Estimated by a model fitted to DFT

When the TiAlN$_2$ (001) (P4/mmm) [rock salt (100)]/InGaAs$_2$ (100) (P$\bar{4}$m2) [zincblende (110)] interface is calculated with ML-r2SCAN+rVV10 (remark: this method failed a lab check: work of separation), the work of separation is 1.42 J/m².
We ran ML-r2SCAN+rVV10 on the HfIr$_3$ (100) (Pm$\bar{3}$m)/Al$_5$C$_3$N (0001) (P6$_3$/mmc) interface (remark: this method failed a lab check: work of separation) and found that its work of separation is 3.32 J/m².